Properties predicted by machine learning for real and hypothetical materials (not first-principles results)

With ML-r²SCAN, we obtain for an isolated Ca solute atom in La (space group P6_3/mmc) a heat of solution from its element of 0.2 eV.